Machine-learning estimates, not calculations

compound & method & remark & result \\
\hline
TaAs2(10-1)/Ti(0001) & surrogate r2SCAN+rVV10 & - & ideal work of separation (W_sep) 3.92 J/m^2 \\
B-ended W2B(001) (CuAl2 type)/TiN(001) interface & surrogate r2SCAN+rVV10 & this method has passed no lab check, and failed one on pairs that react & separation work 2.18 J/m^2 \\
Cu(111)/Ti3O(0001) & surrogate r2SCAN+rVV10 & - & ideal work of separation (W_sep) 4.06 J/m^2 \\
Fm-3m InTe(110) on Fm-3m ZrO2(110) & surrogate r2SCAN+rVV10 & this method failed a lab check: work of separation & ideal work of separation (W_sep) 0.89 J/m^2 \\
O-ended PtCoO2(0001) (delafossite type)/Sn(100) interface & surrogate r2SCAN+rVV10 & this method has passed no lab check, and failed one on pairs that react & separation work 2.47 J/m^2 \\
ZrTe(10-10)/MgO2H2(0001) & surrogate r2SCAN+rVV10 & this method failed a lab check: work of separation & ideal work of separation (W_sep) 0.29 J/m^2 \\
Pt(111)/hexagonal GaN(10-10) & surrogate r2SCAN+rVV10 & this method failed a lab check: work of separation & ideal work of separation (W_sep) 2.49 J/m^2 \\
V6Si5(011)/SnS(100) & surrogate r2SCAN+rVV10 & this method failed a lab check: work of separation & ideal work of separation (W_sep) 1.37 J/m^2 \\
GaF3(01-12)/Ca2Sn(100) & surrogate r2SCAN+rVV10 & - & ideal work of separation (W_sep) 1.26 J/m^2 \\
NiAl(110)/MoSe2(0001) & surrogate r2SCAN+rVV10 & this method failed a lab check: work of separation & ideal work of separation (W_sep) 0.64 J/m^2 \\
Hf(10-10)/Cu2MgSiS4(010) & surrogate r2SCAN+rVV10 & this method failed a lab check: work of separation & ideal work of separation (W_sep) 2.03 J/m^2 \\
Cu(100)/Ru5Si3(010) & surrogate r2SCAN+rVV10 & - & ideal work of separation (W_sep) 3.62 J/m^2 \\